Properties predicted by machine learning for real and hypothetical materials (not simulated directly):

- FeF2(101) with a Gd3BiO3(20-1) overlayer: ML-r2SCAN+rVV10 with HSE06 band edges (remark: 4f levels left out) valence offset (film less substrate) 2.38 eV
- CdGeAs2(110) with a MgSe(100) overlayer: ML-r2SCAN+rVV10 with HSE06 band edges valence offset (film less substrate) -1.16 eV
- SrTiO3(100) with a LiZnP(110) overlayer: ML-r2SCAN+rVV10 with HSE06 band edges valence offset (film less substrate) 2.88 eV
- CaZrO3(100) with a ZnAl2O4(110) overlayer: ML-r2SCAN+rVV10 with HSE06 band edges valence offset (film less substrate) 0.26 eV
- CdF2(110) with an Y2Si2O7(010) overlayer: ML-r2SCAN+rVV10 with HSE06 band edges valence offset (film less substrate) 2.04 eV
- orthorhombic perovskite BaTiO3(100) with a NaI(100) overlayer: ML-r2SCAN+rVV10 with HSE06 band edges valence offset (film less substrate) 2.00 eV
- MgBe2N2(0001) with a ZrGeO4(103) overlayer: ML-r2SCAN+rVV10 with HSE06 band edges valence offset (film less substrate) -2.23 eV
- monoclinic Al2O3(100) with a CaAgP(10-10) overlayer: ML-r2SCAN+rVV10 with HSE06 band edges valence offset (film less substrate) 4.91 eV